Values estimated by a neural network for known or invented materials

[ML-r2SCAN] Re3La5 (P4/mmm): plasma frequency = 3.01 eV
[ML-r2SCAN] Ag4Mg7Ba3 (C2/m): plasma frequency = 3.29 eV
[ML-r2SCAN] Pd2PTe3 (P-3m1): plasma frequency = 4.36 eV
[ML-r2SCAN] LaRuGe3 (I4mm): plasma frequency = 3.87 eV
[ML-r2SCAN] AgCa4La2Ge3 (P-4m2): plasma frequency = 1.71 eV
[ML-r2SCAN] Ir5WMg2B2 (P4/mbm): plasma frequency = 3.50 eV
[ML-r2SCAN] CdPt2Si4 (R-3m): plasma frequency = 5.51 eV
[ML-r2SCAN] Sr3YSn3 (P-3m1): plasma frequency = 1.77 eV
[ML-r2SCAN, from the Fermi surface] Ba2SrY4MgIn4 (P-1): mean plasma frequency = 1.28 eV
[ML-r2SCAN] Pt8CoFe2 (C2/m): plasma frequency = 3.81 eV
[ML-r2SCAN] CrTiAs (Pnma): plasma frequency = 1.45 eV
[ML-r2SCAN] Mn2Cr6Ti (C2/m): plasma frequency = 2.36 eV
[ML-r2SCAN+rVV10] Bi2Sn3In4 (C2/m): plasma frequency = 6.73 eV
[ML-r2SCAN] Ti3Pd4In (Pmma): plasma frequency = 2.59 eV
[ML-r2SCAN] GaIr4Y2Si3 (P-4m2): plasma frequency = 4.04 eV
[ML-r2SCAN] ZnIrAlSc (F-43m): plasma frequency = 5.17 eV